Approximate values: calculated results with some random noise added.

The table lists the approximate DFT-r2SCAN peak energy of the highest guest-atom jump for aluminum-vacancy-assisted migration of aluminum-site beryllium in corundum alumina (4- charge state) (remark: The guest and the vacancy have formal charges of one sign, so they may repel, and be kept together only by the definition) as about 1.20 eV.
As for rhombohedral MoS2(0001)/cubic HfO2(111), the barrier height for holes going from the film to the substrate with approximate r2SCAN+rVV10 with HSE06 band edges comes out at 1.90 eV.
When N on O's site next to a vacancy of Al in theta-Al2O3 (C2/m) (remark: N_O–v_Al can rearrange into a lower defect) is treated with approximate DFT-HSE06, the metastable (−/2−) charge transition level above the VBM is 2.18 eV.
Property: (0/2−) charge transition level above the VBM; system: scandium incorporated on the hafnium sublattice next to hydrogen at an interstitial site in monoclinic hafnium oxide; approximate DFT-r2SCAN value: 3.63 eV.
